Task: estimate the ML-r²SCAN+rVV10 result for a BaF₆Y(010) slab [P-1].
Answer: valence band maximum below the vacuum level 8.74 eV